Neural-network predictions for real and hypothetical materials:

Calculations on Cs4Gd3YCd3PbCl24 in Pm with ML-r²SCAN shifted to the HSE06 gap + spin-orbit coupling yield an Abbe number of 39.3.
With ML-r²SCAN+U shifted to the HSE06 gap, we obtain for CsMgF6 in C2/m an Abbe number of 8.8.
With ML-r²SCAN+rVV10 shifted to the HSE06 gap, we obtain for RbPbBiCl6 in P312 an Abbe number of 22.5.
Calculations on C3H4NaN3O4 in C2/m with ML-r²SCAN+rVV10 shifted to the HSE06 gap yield an Abbe number of 40.7.
With ML-r²SCAN shifted to the HSE06 gap, we obtain for Gd7ScMo12O48 in Cm an Abbe number of 29.4.
With ML-r²SCAN shifted to the HSE06 gap, we obtain for VBi3B4O13 in P-1 an Abbe number of 22.2.
Calculations on Ba3Pb5SBr14 in P-1 with ML-r²SCAN+rVV10 shifted to the HSE06 gap yield an Abbe number of 14.8.
With ML-r²SCAN+rVV10 shifted to the HSE06 gap, we obtain for C22H28In2O4 in P-1 an Abbe number of 20.6.
Calculations on PbLa4O7 in Pmn21 with ML-r²SCAN shifted to the HSE06 gap + spin-orbit coupling yield an Abbe number of 22.3.
Calculations on BaSi2TeO8 in P6422 with ML-r²SCAN shifted to the HSE06 gap yield an Abbe number of 56.6.
Calculations on Li2NiSiO4 in P21/c with ML-r²SCAN shifted to the HSE06 gap yield an Abbe number of 50.3.
With ML-r²SCAN+rVV10 shifted to the HSE06 gap, we obtain for Ba(PF6)2 in P-4m2 an Abbe number of 122.